Surrogate-model predictions

## crystalline InGaZnO4, with Ga and Zn ordered in rows, nearest-neighbour pair of one Hf atom in place of a host In atom and the O_Ga substitutional defect
ML-estimated HSE06 results
complex binding energy, Hf_In(+1) + O_Ga(+2) → Hf_In–O_Ga(+3): -0.28 eV

## α-quartz SiO2, complex of substitutional Ba on the Si sublattice and Zn on the Si site
ML-predicted HSE06 results
binding energy (positive if they attract) (Fermi level at the valence band's top): 2.2 eV

## α-Al2O3, chlorine in place of one oxygen atom paired with a copper interstitial
ML-predicted HSE06 results
complex binding energy for total charge 0: 1.28 eV

## monoclinic HfO2, lanthanum substituting for hafnium paired with phosphorus at a hafnium site
ML-estimated HSE06 results
complex binding energy, La_Hf(+1) + P_Hf(+1) → La_Hf–P_Hf(+2): 0.94 eV

## monoclinic ZrO2, Ge_Zr-W_Zr complex
estimated HSE06 results
fixed-charge binding energy for Ge_Zr(0) + W_Zr(+2) → Ge_Zr–W_Zr(+2): 0.47 eV

## silicon, substitutional Ag on the Si sublattice next to a Si vacancy
ML-predicted HSE06 results
complex binding energy for total charge -2: 3.02 eV

## β-Ga2O3, substitutional Na on the Ga site directly beside Be on the Ga sublattice
estimated HSE06 results
defect-pair binding energy for Be_Ga(0) + Na_Ga(-1) → Be_Ga–Na_Ga(-1): 1.04 eV

## wurtzite GaN (P63mc), C_N-Hf_Ga complex
surrogate HSE06 results
pair binding energy for a Fermi level at mid-gap: 0.5 eV

## rutile GeO2, W on the Ge site next to a Mn interstitial
ML-HSE06 results
stabilization energy of the pair in W_Ge(+2) + Mn_i(+2) → W_Ge–Mn_i(+4): -1.31 eV

## wurtzite AlN, complex of Ga on the Al site and interstitial Cr
ML-predicted HSE06 results
binding energy (attraction positive) for Ga_Al(0) + Cr_i(+3) → Ga_Al–Cr_i(+3): 0.04 eV

## germanium, nearest-neighbor pair of an extra, interstitial C atom and substitutional Zn on the Ge sublattice
surrogate HSE06 results
stabilization energy of the pair in Zn_Ge(-2) + C_i(+1) → Zn_Ge–C_i(-1): 1.08 eV

## 4H-carborundum (P6₃mc), vanadium dopant on a carbon site adjacent to an aluminum dopant on a silicon site
surrogate HSE06 results
binding energy (positive if they attract) (between neutral defects): 2.58 eV

## ceria (CeO2) (Fm-3m), complex of Li at a Ce site and P in place of one Ce atom
ML-HSE06 results
binding energy at E_F = mid-gap: 1.08 eV

## molybdenite (MoS2) (P63/mmc), nearest-neighbour configuration of Sc on the Mo sublattice and F occupying one S site
ML-HSE06 results
neutral-state association energy: 1.99 eV

## bixbyite In2O3, C_In-V_In complex
ML-predicted HSE06 results
neutral binding energy: 2.11 eV

## bixbyite Sc2O3, Cu interstitial beside interstitial Be
surrogate HSE06 results
energy released by the reaction Be_i(+2) + Cu_i(+1) → Be_i–Cu_i(+3): -0.17 eV

## zinc-blende InP, C at an interstitial site paired with Ni on the In sublattice at nearest-neighbour distance
ML-estimated HSE06 results
E_B (neutral): 1.54 eV

## rock-salt MgO, interstitial H next to interstitial Na
ML-estimated HSE06 results
pair binding energy (H_i(+1) + Na_i(+1) → H_i–Na_i(+2)): -0.23 eV

## diamond, N interstitial in the first coordination shell of interstitial C
ML-predicted HSE06 results
complex binding energy, C_i(0) + N_i(0) → C_i–N_i(0): 4.86 eV

## wurtzite ZnO, Sn_Zn-Zn_i complex
ML-HSE06 results
binding energy (positive if they attract) (Fermi level at the conduction band's bottom): 0.05 eV